Machine-learning estimates, not calculations

Compound & Symmetry & System & Theory & Result \\
\hline
HfO2 & Pca21 & vacancy-mediated Se diffusion, polar orthorhombic, on O's site, paired with a vacancy of O, charge 0 & ML-predicted r2SCAN & migration barrier 2.93 eV \\
GaN & P63mc & Mn_Ga bound to a nearest-neighbour Ga vacancy carrying total charge -2, wurtzite & ML-r2SCAN & migration enthalpy 2.39 eV \\
AlN & - & interstitial Mg atoms with charge 0, wurtzite & estimated r2SCAN & migration barrier 1.24 eV \\
Sc2O3 & Ia-3 & +2 state of S substituting O and migrating via a O vacancy, bixbyite & estimated r2SCAN & migration barrier 1.9 eV \\